We used a machine-learned model to estimate what the named method would give for every value below; these are not calculations or measurements. Some random noise has been added.

For the attachment energy (one extra neutral interstitial joining a neutral cluster, positive if bound) for one F atom in an interstitial position added to the dopant-decorated vacancy TeV in diamond cubic Si (Fd-3m, no. 227), the ML-estimated HSE value is 2.9 eV.
What does ML-estimated HSE give for the E_b (isolated defects minus complex) for neutral defects of an interstitial H atom paired with N substituting for Ge in zinc-blende SiGe (F-43m, atomically ordered alloy)? 2.56 eV.
Our ML-estimated HSE estimate of the complex binding energy (> 0 is attractive) for neutral defects for La on Si's site next to Zn on Si's site in zinc-blende SiGe (F-43m, an ordered alloy) is 0.31 eV.
If ML-estimated r2SCAN+rVV10 is used for Au(001) on Y2SiO5(-111) with 9.2 atoms of B per square nanometre where the two meet (remark: this method failed a lab check: a work of adhesion's change between two substrates), the resulting impurity-modified work of separation is 1.92 J/m^2.
ML-estimated r²SCAN best-site segregation energy (interface minus semiconductor interior) for substitutional Al on the Si site where HfRh3 meets Si(110) (remark: an idealized interface): -2.3 eV.
Applied to a layer of Al3Sc(111) on a substrate of IrO2(110) with 6.7e14 Zr atoms per square centimetre sandwiched between them (remark: this method has passed no lab check, and failed one on pairs that react), ML-estimated r2SCAN+rVV10 gives the work of separation after relaxation as 1.8 J/m^2.
System: an overlayer of Nb(110) on Ti-ended Ti2AlN(0001) with B impurities at 2.6e14 cm⁻² at the buried interface (remark: not checked against measurements); functional: ML-estimated r²SCAN; relaxed separation work (lower of the values for leaving the impurity on the film or on the substrate): about 4.86 J/m^2.
Within the ML-estimated HSE approximation, the E_b (neutral pair from neutral constituents, positive if bound) for interstitial vanadium next to interstitial W in hexagonal La2O3 (P-3m1) takes the value 2.0 eV.
For reference, the ML-estimated HSE binding energy (positive if they attract) (between neutral defects) for the (Ta_i + Ba_Si) complex in elemental silicon (Si) is 2.4 eV.
The relaxed interfacial work of separation for Sn(100)/B-ended ScB2(0001) with O at an areal density of 7.2 nm^-2 between film and substrate (remark: this method has passed no lab check, and failed one on pairs that react), according to ML-estimated r2SCAN+rVV10, is 0.9 J/m^2.
Applied to the Sn(100)-on-Mo-ended Mo2B(001) interface carrying 4.4e14 H atoms per square centimetre (remark: not checked against measurements), ML-estimated r²SCAN gives the work of separation (relaxed, with the impurity staying on whichever surface gives the lower energy) as 1.9 J/m^2.
The short answer is that the ML-estimated HSE binding energy (positive if they attract) (between neutral defects) for the chlorine–manganese complex (Clᵢ–Mnᵢ) in Si is about 0.4 eV.
